Estimates from a network trained on simulations for known or invented materials:

Calculations on CsPrS2 (R-3m) with ML-r²SCAN yield a static k value of 12.9.